Surrogate-model predictions

4H-silicon carbide, carbon-on-silicon antisite next to manganese at an interstitial site
functional: estimated HSE
remark: shallow levels aren't counted
transition level above valence band (+2/+1): 1.15 eV

hafnium orthosilicate (#141), scandium substitutional on hafnium next to hydrogen at an interstitial site
functional: estimated HSE
remark: shallow levels aren't counted
transition level above valence band (+1/0): 0.1 eV

baddeleyite-type hafnium dioxide, titanium substitutional on hafnium next to chromium at an interstitial site
functional: ML-predicted HSE
remark: shallow levels aren't counted
transition level above valence band (0/-1): 4.13 eV

corundum (aluminium oxide), chlorine substitutional on oxygen next to a tantalum substitutional on aluminum
functional: ML-estimated HSE
remark: shallow levels aren't counted
transition level above valence band (+1/0): 6.69 eV

m-zirconium oxide, barium substitutional on zirconium next to beryllium at an interstitial site
functional: ML-predicted HSE
remark: shallow levels aren't counted
transition level above valence band (+2/0): 1.18 eV

monoclinic gallia, magnesium substitutional on gallium next to a rhenium substitutional on gallium
functional: ML-HSE
remark: shallow levels aren't counted
transition level above valence band (+1/0): 2.9 eV